# Approximate values from a learned model (not first-principles results)

1. hexagonal dysprosium indate: ML-r2SCAN, quasi-harmonic to first order αV/3 at 300 K (r2SCAN) 6.8 ppm/°C
2. Dy3InO6 (space group R-3): ML-DFT (r2SCAN) mean linear CTE at 300 K 6.0 ppm/°C
3. In3GaGe2S4 (space group No. 6): ML-r2SCAN, quasi-harmonic to first order αV/3 at 300 K (r2SCAN) 9.5 ppm/°C
4. HfCu2 (space group No. 160): ML-r2SCAN, quasi-harmonic to first order αV/3 at 300 K (r2SCAN) 11.2 ppm/°C
5. Hf2V3C4 (space group C2/m): ML-r2SCAN, quasi-harmonic to first order αV/3 at 300 K (r2SCAN) 5.6 ppm/°C
6. Pd4Be3P (space group No. 139): ML-DFT (r2SCAN) mean linear CTE at 300 K 13.2 ppm/°C
7. Ti3TaN4 (space group No. 221): ML-r2SCAN, quasi-harmonic to first order αV/3 at 300 K (r2SCAN) 7.7 ppm/°C
8. AcCdGa4Mo3 (space group Pm-3n): ML-DFT (r2SCAN) mean linear CTE at 300 K 9.8 ppm/°C
9. SrGa2O4 (strontium gallate) (space group No. 167): ML-r2SCAN, quasi-harmonic to first order αV/3 at 300 K (r2SCAN) 5.4 ppm/°C
10. FeCu2Al4 (space group No. 166): ML-r2SCAN, quasi-harmonic to first order αV/3 at 300 K (r2SCAN) 12.5 ppm/°C
11. Rb2LiFeF6 (space group No. 225): ML-r2SCAN, quasi-harmonic to first order αV/3 at 300 K (r2SCAN) 34.3 ppm/°C
12. Hf3Sc3Pb2C2 (space group No. 221): ML-r2SCAN, quasi-harmonic to first order αV/3 at 300 K (r2SCAN) 8.4 ppm/°C
13. Ba6Yb8MgAlO20 (space group No. 4): ML-r2SCAN, quasi-harmonic to first order αV/3 at 300 K (r2SCAN) 10.7 ppm/°C
14. U2Ru6B (space group No. 225): ML-DFT (r2SCAN) mean linear CTE at 300 K 8.0 ppm/°C
15. RbUInCuS4 (space group No. 6): ML-DFT (r2SCAN) mean linear CTE at 300 K 17.8 ppm/°C
16. Ba2SiO4 (barium orthosilicate) (space group No. 62): ML-r2SCAN+rVV10, quasi-harmonic to first order αV/3 at 300 K (r2SCAN) 13.9 ppm/°C
17. YSb9P3PdRu3 (space group Im-3): ML-DFT (r2SCAN) mean linear CTE at 300 K 9.6 ppm/°C
18. Cs6MgCd2Te6 (space group No. 72): ML-r2SCAN+rVV10, quasi-harmonic to first order αV/3 at 300 K (r2SCAN) 24.3 ppm/°C
19. Mg3ScW2Al2 (space group Pm): ML-r2SCAN, quasi-harmonic to first order αV/3 at 300 K (r2SCAN) 11.0 ppm/°C
20. RuP2 (ruthenium diphosphide) (space group No. 58): ML-DFT (r2SCAN) mean linear CTE at 300 K 5.5 ppm/°C
21. Mg6Zn8Cd8Si7 (space group No. 139): ML-r2SCAN, quasi-harmonic to first order αV/3 at 300 K (r2SCAN) 20.2 ppm/°C
22. CrGeO2 (space group R-3m): ML-DFT (r2SCAN) mean linear CTE at 300 K 8.5 ppm/°C
23. In8Ge15As9 (space group No. 115): ML-r2SCAN, quasi-harmonic to first order αV/3 at 300 K (r2SCAN) 6.5 ppm/°C
24. YLuCrCoO4 (space group No. 6): ML-r2SCAN, quasi-harmonic to first order αV/3 at 300 K (r2SCAN) 7.1 ppm/°C